| Formula | Method | Interfacial energy γ [J/m2] |
|---|---|---|
| Ru/ZnO(0001) Schottky contact | ML-DFT (r2SCAN) | 2.61 |
| WRh3 on CdZnTe2(001) | ML-DFT (r2SCAN) | 1.05 |
| HfGe2/4H-SiC(0001) Schottky contact | ML-DFT (r2SCAN) | 1.51 |
| LaB6/Cd2SeTe(110) Schottky contact | ML-DFT (r2SCAN) | 0.82 |